Output of a DFT surrogate for possibly hypothetical materials.

ML-r2SCAN meta-GGA gives HgZn5Se3S3 (Pmm2) an estimated band gap Eg of 1.4 eV.
ML-r2SCAN+rVV10 gives Ho₅SiSe₅ (#12) (remark: 4f levels left out) an estimated band gap Eg of 0.0 eV.
ML-r2SCAN meta-GGA predicts that UNb5C6 (C2/m) has an estimated band gap Eg of 0.0 eV.
ML-r2SCAN meta-GGA gives TiAlGa₂₈Ge₂ (#139) an estimated band gap Eg of 0.0 eV.